body-centered cubic Na (100) on top of cubic Rb3AuO (110) by ML-r2SCAN+rVV10 (remark: this method failed a lab check) → work of separation (WoS) 0.4 J/m^2
Pm-3m MgAu(110) on R-3m NaTmS2(10-14) by ML-r2SCAN+rVV10 (remark: this method failed a lab check) → work of separation (WoS) 0.7 J/m^2
C2/m Ni3Sn4(001) on Fd-3m Ge(100) by ML-r2SCAN+rVV10 (remark: this method failed a lab check) → work of separation (WoS) 1.7 J/m^2
cubic Mg3NF3 (100) on top of α-CaF2 (110) by ML-r2SCAN+rVV10 (remark: this method failed a lab check) → work of separation (WoS) 0.9 J/m^2
orthorhombic Hf3AlN (001) on top of orthorhombic FeP2 (001) by ML-r2SCAN+rVV10 (remark: this method failed a lab check) → work of separation (WoS) 3.8 J/m^2
I4/m Ti5Te4(110) on P-6m2 TaN(10-10) by ML-r2SCAN+rVV10 (remark: this method failed a lab check) → work of separation (WoS) 1.2 J/m^2
trigonal HfTe2 (0001) on top of pyrite CuS2 (100) by ML-r2SCAN+rVV10 (remark: this method failed a lab check) → work of separation (WoS) 0.3 J/m^2
Pnma K2SO4(001) on Fd-3m Si(110), fit 2 by ML-r2SCAN+rVV10 (remark: this method failed a lab check) → work of separation (WoS) 0.4 J/m^2
I4/m Hf5Te4(110) on P42/nmc ZrO2(101) by ML-r2SCAN+rVV10 (remark: this method failed a lab check) → work of separation (WoS) 1.0 J/m^2
P-3m1 MgI2(0001) on Im-3m Mo(111) by ML-r2SCAN+rVV10 (remark: this method failed a lab check) → work of separation (WoS) 0.7 J/m^2
B1 LuN (100) on top of B31 RhSi (001), coincidence cell 2 by ML-r2SCAN+rVV10 (remark: this method failed a lab check) → work of separation (WoS) 1.9 J/m^2
SiO2 (100) [P41212] on top of chalcopyrite CuBS2 (101) by ML-r2SCAN+rVV10 (remark: this method failed a lab check) → work of separation (WoS) 1.7 J/m^2
monoclinic NdS2 (100) on top of tetragonal Ba2ZnN2 (001), coincidence cell 3 by ML-r2SCAN+rVV10 (remark: this method failed a lab check) → work of separation (WoS) 0.7 J/m^2
P63/mmc Ti2AlC(0001) on Fm-3m Rh2P(111) by ML-r2SCAN+rVV10 (remark: this method failed a lab check) → work of separation (WoS) 4.4 J/m^2
Fm-3m ScSe(100) on P-4m2 AlInP2(112) [zincblende (110)] by ML-r2SCAN+rVV10 (remark: this method failed a lab check) → work of separation (WoS) 1.0 J/m^2
rhombohedral Ni3S2 (10-11) on top of cubic ZnSe (100), coincidence cell 2 by ML-r2SCAN+rVV10 (remark: this method failed a lab check) → work of separation (WoS) 0.8 J/m^2
Im-3m Ta(111) on Pnma BaCu2Se2(001) by ML-r2SCAN+rVV10 (remark: this method failed a lab check) → work of separation (WoS) 3.3 J/m^2
P63/mmc Dy(10-10) on P63/mmc MoTe2(0001) by ML-r2SCAN+rVV10 (remark: this method failed a lab check) → work of separation (WoS) 1.3 J/m^2
half-Heusler HoNiSb (110) on top of orthorhombic inverse perovskite Sr3SiO (100) by ML-r2SCAN+rVV10 (remark: this method failed a lab check) → work of separation (WoS) 1.3 J/m^2
Cmce LaOS(110) on P6/mmm Li3N(10-10) by ML-r2SCAN+rVV10 (remark: this method failed a lab check) → work of separation (WoS) 1.2 J/m^2
tetragonal MgF2 (100) on top of rhombohedral Sb2Te3 (0001) by ML-r2SCAN+rVV10 (remark: this method failed a lab check) → work of separation (WoS) 0.2 J/m^2
cubic Mo3Si (100) on top of hexagonal BN (0001), coincidence cell 2 by ML-r2SCAN+rVV10 (remark: this method failed a lab check) → work of separation (WoS) 0.6 J/m^2
P6/mmm ScB2(11-20) on I41/amd HfSiO4(100) by ML-r2SCAN+rVV10 (remark: this method failed a lab check) → work of separation (WoS) 1.6 J/m^2
hexagonal Ti2AlC (0001) on top of cubic NaBr (110) by ML-r2SCAN+rVV10 (remark: this method failed a lab check) → work of separation (WoS) 0.9 J/m^2
body-centered cubic W (110) on top of cubic CdS (100) by ML-r2SCAN+rVV10 (remark: this method failed a lab check) → work of separation (WoS) 2.8 J/m^2
cubic NiAl (110) on top of tetragonal InGaAs2 (112) [zincblende (110)] by ML-r2SCAN+rVV10 (remark: this method failed a lab check) → work of separation (WoS) 1.4 J/m^2
orthorhombic MgTi2O5 (001) on top of body-centered cubic W (100) by ML-r2SCAN+rVV10 (remark: this method failed a lab check) → work of separation (WoS) 2.6 J/m^2
B3 AlSb (100) on top of rhombohedral Bi2GeTe4 (0001) by ML-r2SCAN+rVV10 (remark: this method failed a lab check) → work of separation (WoS) 0.4 J/m^2
CrSi2-type NbGe2 (0001) on top of tetragonal Nb3Si2 (110) by ML-r2SCAN+rVV10 (remark: this method failed a lab check) → work of separation (WoS) 4.1 J/m^2
orthorhombic AgCuS (010) on top of hexagonal InN (11-20), coincidence cell 4 by ML-r2SCAN+rVV10 (remark: this method failed a lab check) → work of separation (WoS) 1.2 J/m^2
antifluorite Rh2P (111) on top of SnSe (010) [Cmcm] by ML-r2SCAN+rVV10 (remark: this method failed a lab check) → work of separation (WoS) 1.3 J/m^2
bct In (001) on top of cubic TiRu (110) by ML-r2SCAN+rVV10 (remark: this method failed a lab check) → work of separation (WoS) 2.6 J/m^2